Machine-learning estimates for possibly hypothetical materials

With ML-RPBE, we obtain for the (001) face of orthorhombic HfPtGe (space group Pnma, orthorhombic) an adsorption energy of atomic oxygen at the GGA-RPBE level of -1.35 eV. With ML-r2SCAN+rVV10 with HSE06 band edges, we obtain for TiO$_2$(101) (I4$_1$/amd) with a hcp Er(10$\bar{1}$1) overlayer, fit 2 (remark: this method failed a lab check; 4f levels left out) an n-type Schottky barrier of 0.02 eV. With ML-HSE06 + spin-orbit coupling, we obtain for the interface of Ga$_{0.6875}$In$_{0.3125}$As with Al$_{0.9375}$Ga$_{0.0625}$As$_{0.4375}$Sb$_{0.5625}$, pseudomorphic on InP(001) (remark: this method failed a lab check) a conduction-band edge of the second layer above that of the first layer of 0.88 eV. With ML-HSE06 + spin-orbit coupling, we obtain for the interface of InP with Ga$_{0.6875}$In$_{0.3125}$As, pseudomorphic on GaSb(110) (remark: this method failed a lab check) a conduction-band edge of the second layer above that of the first layer of -0.40 eV. With ML-r2SCAN, we obtain for monoclinic SnPdAl$_2$ (space group P2$_1$, monoclinic) a modulus of elasticity in shear of 42.3 GPa. Calculations on a-W$_{54}$Hf$_{46}$ with ML-r2SCAN (remark: a learned potential made the glass) yield an E$_{form}$ of 0.24 eV per atom. Calculations on trigonal Al$_{35}$N$_{36}$H$_3$ (space group P3m1, trigonal) with ML-r2SCAN yield a bulk modulus of 198 GPa. With ML-r2SCAN, we obtain for rhombohedral CsTbS$_2$ (space group R$\bar{3}$m, rhombohedral) an effective mass of holes of 0.96 m_e. With ML-r2SCAN, we obtain for the (110) surface of MgHgSe2 (space group Pmn21) a valence band maximum below the vacuum level of 6.03 eV. Calculations on monoclinic Na$_2$PdNiF$_8$ (space group C2/m, monoclinic) with ML-r2SCAN yield an effective mass of holes of 8.5 m_e. Calculations on orthorhombic Sc$_4$AuC$_2$ (space group Cmcm, orthorhombic) with ML-r2SCAN yield a bulk modulus of 115 GPa. With ML-r2SCANh, we obtain for monoclinic Gd$_2$TiO$_5$ (space group P2$_1$/c, monoclinic) an electronic contribution to the dielectric constant of 3.87. With ML-r2SCAN+rVV10, we obtain for orthorhombic GaAsSe (space group Pnma, orthorhombic) (temperature: 300) a direction-averaged phonon thermal conductivity of the isotopically pure crystal at 300 K from the Boltzmann transport equation with r2SCAN of 9.3 W m-1 K-1. Calculations on nitrogen on the germanium site in monoclinic Cu$_2$ZnGeTeSe$_3$ (space group Cm, monoclinic) with ML-HSE06 (remark: further charges may be stable) yield an ε(0/+) − E$_v$ of 0.31 eV. With ML-HSE06 + spin-orbit coupling, we obtain for GaAs0.0625Sb0.9375/In0.25Ga0.75As0.4375Sb0.5625 on AlSb(110) (remark: this method failed a lab check) a valence-band edge of the first layer above that of the second layer of 0.14 eV. With ML-r2SCAN, we obtain for IrGa on ZnSe(110) an interface energy of 0.97 J m⁻². Calculations on the Ru impurity in Ni at T = 500 K with ML-r2SCAN yield a grain-boundary segregation free energy ΔG$_{seg}$ of -0.23 eV. Calculations on the (001) face of orthorhombic CaZn$_7$Hf$_4$Ti$_4$O$_{24}$ (space group Fmm2, orthorhombic) with ML-r2SCAN yield a γ$_{surf}$ of 1.22 J m⁻². Calculations on the Co/SiGe(100) interface with ML-r2SCAN with HSE06 band edges (remark: this method failed a lab check) yield an n-type Schottky barrier of 0.71 eV. Calculations on HfGa on amorphous ZrO2 with ML-r2SCAN (remark: a learned potential made the glass) yield an unrelaxed work of separation of 2.80 J m⁻². With ML-r2SCAN, we obtain for melt-quenched amorphous 55Nb$_2$O$_5$–45Ta$_2$O$_5$ (mol%) (remark: a learned potential made the glass) a total dielectric constant (electronic + ionic) of 21.8. With ML-r2SCAN+rVV10, we obtain for orthorhombic Si$_2$Se$_3$F$_3$ (space group Pba2, orthorhombic) a formation energy from the elements of -1.92 eV per atom. Calculations on the (01$\bar{1}$4) face of trigonal CoPdPt (space group P3m1, trigonal) with ML-r2SCAN yield a γ$_{surf}$ of 1.69 J m⁻². With ML-r2SCAN+rVV10, we obtain for rutile-type RuO$_2$(101)/cubic RbBr(100) (remark: this method failed a lab check) a work of separation of 0.48 J m⁻². With ML-r2SCAN+rVV10, we obtain for hexagonal Ba$_2$Zn$_2$Sb$_2$Se (space group P6$_3$/mmc, hexagonal) an electron effective mass m* of 0.231 m_e. Calculations on Na3ScIn2S6 (space group C2/m) with ML-HSE06 yield a predicted E$_{gap}$ of 2.90 eV. Calculations on a neutral O vacancy in LaYCrO6 (space group P2/c) (O-rich) with ML-r2SCAN+U yield a formation energy of 1.93 eV. Calculations on a TiN(001)/fluorite-structured ThO$_2$(110) stack with ML-r2SCAN+rVV10 with HSE06 band edges yield an n-type Schottky barrier of 2.13 eV. With ML-r2SCAN, we obtain for the (100) face of tetragonal ThMg$_8$Al$_2$GaPt$_2$ (space group P4/nmm, tetragonal) an E$_{vac}$ − E$_F$ of 3.68 eV. With an ML model of the study of a defect (r2SCAN, against HSE06's band edges, with one trapped carrier's self-interaction removed), we obtain for silver on the silicon site in sillenite-type bismuth silicon oxide (remark: further charges may be stable) a defect formation energy at mid-gap under the most favorable growth conditions of 1.38 eV. Calculations on InZrPSe (space group R3m) with ML-r2SCAN yield a plasma frequency of 1.49 eV. Calculations on the interface of Sr$_{0.5}$Ba$_{0.5}$TiO$_3$ with KTaO$_3$, pseudomorphic on KSbO$_3$(001) with an ML model of a dielectric-dependent hybrid + spin-orbit coupling (remark: this method failed a lab check) yield a valence-band edge of the first layer above that of the second layer of 0.44 eV.